Neural-network predictions for materials that may not exist (not calculations).

ML-r2SCAN gives Ga₃ZnAl₆Sb₁₀P in P-4, no. 81 (temperature: 300) an isotope-pure κph at T = 300 K, averaged over directions (BTE, r2SCAN) of 24.0 W/m·K.
ML-HSE06 predicts that the (0 1 -1) facet of C₂₆H₂₂Br₂N₂O₄ in P-1, no. 2 (from the bulk band edges) has an ionisation energy of 5.87 eV.